Estimates, from a fitted model

Meanwhile, the ML-estimated unit-cell parameter a of Pm-3m Sr0.9955Pr0.0027Ce0.0003TiO3 is 3.71 Å.

Property summary for Ni3Te (Pm-3m, no. 221): ML-estimated lattice constant a, 5.392 Angstrom.

Quick answer: Cr2CdHg4Te8 (F-43m, no. 216) has a room-temperature ML-estimated lattice parameter of 8.3 Å.

Typical value at room temperature, ML-estimated lattice constant a of FeNd4Se6O (P63mc, no. 186): 9.52 ångströms